Estimates, from a fitted model

ML-estimated volume per atom [Å^3]:
Ca$_{6}$KH$_{4}$O$_{2}$F$_{6}$ 13.80
BaH$_{7}$C$_{2}$V$_{0.04}$P$_{0.96}$O$_{8}$ 10.35
Ca$_{2}$B$_{5}$H$_{3}$Se$_{11}$ 21.7
NbNi2 13.07
BaZn$_{2}$(AsO$_{4}$)$_{2}$·H$_{2}$O 12.42
AsH$_{2}$SeNF$_{10}$ 13.09
K2PtNF5 16.39
P2$_{1}$/c MoI$_{2}$O$_{4}$F$_{4}$ 16.03
CrSO$_{6}$ 14.00
P2$_{1}$/c Fe$_{3}$H$_{4}$Cr$_{4}$O$_{18}$ 12.23
HgH4C4I2N2 16.51
AgHf$_{8}$C$_{5}$IBr$_{2}$ 17.12
AuTl$_{3}$O$_{2}$ 21.8
SnAgLa$_{3}$S$_{7}$ 23.6
Yb2P3BO12 11.93
WRbAsO$_{6}$ 15.28
PSr2Se2IO8 16.48
AgBaPSe$_{4}$ 27.5
HPtAuCl$_{8}$ 24.0
Ag$_{0.01}$K$_{0.99}$Na$_{4}$NbO$_{5}$ 14.99
Sm$_{3}$Co$_{29}$Si$_{4}$Pt$_{10}$ 13.30
Mn$_{3}$Gd$_{2}$La$_{4}$S$_{12}$ 22.4
NdMn$_{2}$H$_{2}$CO$_{6}$ 11.18
YNa$_{6}$B$_{3}$O$_{9}$ 11.98